Output of a DFT surrogate for known or invented materials:

ML-r²SCAN+rVV10 run on Ga(010) on TiSi-ended Ti5Si3(0001) (Mn5Si3 structure) (remark: this method failed a lab check) finished: interface separation energy = 2.5 J m-2
ML-r²SCAN+rVV10 run on Ag(111) coating on V2O5(001) (shcherbinaite structure) (remark: this method failed a lab check) finished: interface separation energy = 0.8 J m-2
ML-r²SCAN+rVV10 run on Hf(0001) on Ga-ended Ti2GaC(0001) (211 MAX structure) (remark: this method failed a lab check) finished: interface separation energy = 3.8 J m-2
ML-r²SCAN+rVV10 run on Pt(001) coating on OsB2(210) (ruthenium diboride structure) (remark: this method failed a lab check) finished: interface separation energy = 4.1 J m-2